H13C10SBr2N7 [P21/c, #14]; ML-HSE06; predicted band gap 3.81 eV
Sr3ZrSe5 [C2/c], at 300 K; ML-r2SCAN+rVV10; k_L (no isotope scattering) 1.44 W/mK
PtBr2 [P21/m, #11], vacancy on the Br sublattice; ML-r2SCAN+rVV10 with HSE06 band edges (remark: further charges may be stable); ε(+/0) − E_v 0.38 eV
Cd2Ge3O8 [C2/m, #12]; ML-HSE06; electronic part of the relative permittivity (ε_el) 3.69
CoCr(AsO4)2 [P21/m, #11]; ML-r2SCAN+U; predicted band gap 1.21 eV
In3GaCo2S3O6 [P-1, #2]; ML-r2SCAN+U; electronic part of the relative permittivity (ε_el) 5.87
non-crystalline Sn0.27Ge0.18Sb0.3Te0.25; ML-r2SCAN (remark: a learned potential made the glass); dielectric constant κ (static) 41.2
Cu2MgSnS4 [Pmn21], interstitial Li; an ML model of the study of a defect (r2SCAN+rVV10, against HSE06's band edges) (remark: further charges may be stable); defect formation energy at mid-gap under the most favorable growth conditions 0.92 eV
non-crystalline Te0.65Hf0.35O2; ML-r2SCAN+rVV10 (remark: a learned potential made the glass); mass density 6.43 g/cm^3
(11-20) K2ZrI6 surface [R-3, #148]; an ML model of the study of adsorption in HSE06 (starting from r2SCAN+rVV10's structures); E_ads of CO (HSE06) -0.19 eV
film of rutile RuO2(110) on cubic NaF(100); ML-r2SCAN+rVV10 (remark: this method failed a lab check); work of separation 0.55 J/m2
GdTiTaO6 [P21/c], O migration by the vacancy mechanism, charge: -2, path: the easiest; ML-HSE06 on a learned potential's paths; activation barrier for hopping 0.70 eV
amorphous B0.6Ga0.4O1.5 on 3C-SiC; ML-r2SCAN with hybrid band edges (remark: a learned potential made the glass; this method failed a lab check); ΔE_c (insulator relative to the semiconductor) 1.89 eV
Os(0001) on polar orthorhombic hafnia-type ZrO2(100); ML-r2SCAN+rVV10 (remark: this method failed a lab check); work of separation 1.77 J/m2
Cr2SnSeO8 [Cmmm, #65]; ML-r2SCAN+U (remark: without LO-TO splitting); top zone-centre optical mode 796 cm^-1
(001) AgIn2AsSe2 surface [I-4m2, #119]; ML-r2SCAN+rVV10; valence band maximum below the vacuum level 5.49 eV
Y2PtSi [Amm2]; ML-r2SCAN, quasi-harmonic to first order; mean linear thermal expansion coefficient at 300 K from r2SCAN 10.4 10⁻⁶/K
non-crystalline Zr0.18Si0.32S0.5; ML-r2SCAN (remark: a learned potential made the glass); dielectric constant κ (static) 11.1
amorphous Al56Si24Ta20 oxide; an ML model of a learned potential; mass density 3.82 g/cm^3
crystalline Ta3MoN4 electrode on a-HfSiO4, with 4.5 O/nm² at the interface; ML-r2SCAN (remark: a learned potential made the glass; this method failed a lab check); effective work function 5.20 eV
GaSb/Al0.625Ga0.375As0.4375Sb0.5625 on InP(001); ML-HSE06+SOC (remark: this method failed a lab check); conduction band offset ΔE_c (positive if lower in the first layer) 0.13 eV
Cc Cu2GeS3(010) on Fd-3m ZnAl2S4(100), fit 3; ML-r2SCAN+rVV10 (remark: this method failed a lab check); work of separation 0.92 J/m2
La6TiO12 [R-3], neutral Ti vacancy, Ti-rich; ML-r2SCAN; formation enthalpy 12.15 eV
La4Mn3Al2O12 [P-62c]; ML-r2SCAN+U; α_V/3 at 300 K 10.1 10⁻⁶/K
Re(0001)/monolayer InSe contact; ML-r2SCAN+rVV10; unrelaxed work of separation W_sep 2.33 J/m2
Au2YCoS4 [C2/c]; ML-HSE06; predicted band gap 1.30 eV
crystalline Ni3W on amorphous HfO2; ML-r2SCAN (remark: a learned potential made the glass; this method failed a lab check); effective work function 4.30 eV
crystalline MoYN2 electrode on a-ZrO2, with 4.5 O/nm² at the interface; ML-r2SCAN (remark: a learned potential made the glass; this method failed a lab check); effective work function 4.22 eV
Cu2Ge2Mo6O17 [Pmmm, #47]; ML-r2SCAN; electron-phonon resistivity at 300 K 68 uOhm cm
Rb2Al2P2S9 [Pmn21, #31]; ML-r2SCAN+rVV10; shear modulus G 9.0 GPa
BaCrO4 [Cmcm, #63]; ML-HSE06; electronic part of the relative permittivity (ε_el) 3.10
amorphous As71Ta15Ti14 oxide; ML-r2SCAN (remark: a learned potential made the glass); predicted E_gap (incl. tail states) 3.18 eV